crystal & space group & theory & F_vib(100 K) [meV/atom] \\
\hline
BaSrAs & I41md & ML-r²SCAN & 6.1 \\
TiMnIrGe & F-43m & ML-r²SCAN & 36.8 \\
ordered TlTe0.5Se1.5 & P21/c & ML-r²SCAN & 2.2 \\
Sr4AlGe3 & P4/mmm & ML-r²SCAN & 16.4 \\
NaBeP & P4/nmm & ML-r²SCAN & 52.2 \\
Sr24ZrSn7Se4N4 & Ima2 & ML-r²SCAN & 15.5 \\
Sr9O2F14 & P-3 & ML-r²SCAN & 37.4 \\
GaSnSbO6 & P-31c & ML-r²SCAN & 73.6 \\
PtZrSe4 & C2/m & ML-r2SCAN+rVV10 & 23.5 \\
Bi2AlFeO6 & P21/c & ML-r2SCAN+U & 56.2 \\
Cs2CrP2O6 & P21/c & ML-r2SCAN+rVV10 & 72.1 \\
CaGa2Te4 & P41212 & ML-r2SCAN+rVV10 & 14.1 \\
Sr3Al10TiO20 & C2/m & ML-r²SCAN & 81.8 \\
Mg17In15 & Pm-3m & ML-r²SCAN & 17.6 \\
HfKGa & Pban & ML-r²SCAN & 14.3 \\
SrBi2ZnO5 & Pnma & ML-r²SCAN & 44.9 \\
Y4CoSc3O12 & P1 & ML-r2SCAN+U & 63.3 \\
half-Heusler SmPtSb & - & ML-r²SCAN & 13.8 \\
Ca2As2O7 & C2/m & ML-r²SCAN & 69.9 \\
MgTi13Sn6O32 & P-6m2 & ML-r2SCAN+U & 65.1 \\
Cs2TeCl6 & Fm-3m & ML-r2SCAN+rVV10 & 12.8 \\
Ba3Y3V6In9O37 & Cmcm & ML-r²SCAN & 63.1 \\
C14H12Co3N2O12 & P-1 & ML-r2SCAN+rVV10 & 177.5 \\
Ga3Se2S & C2/m & ML-r2SCAN+rVV10 & 28.8 \\